Pt3GeSi (R-3m) | ML-r2SCAN | cohesive energy 5.65 eV atom⁻¹
Y7Ge2Cl10 (C2/m) | ML-r2SCAN | cohesive energy 4.74 eV atom⁻¹
Ba2Ga3Bi2 (C2/m) | ML-r2SCAN+rVV10 | cohesive energy 3.26 eV atom⁻¹
La3RuTa3Ge2 (P-62m) | ML-r2SCAN | cohesive energy 5.83 eV atom⁻¹